Calculated results with some random noise added

- β-gallium oxide (No. 12), carbon-germanium pair (C<sub>O</sub>–Ge<sub>Ga</sub>): approximate HSE06 hybrid DFT transition level above valence band (0/-1) 3.76 eV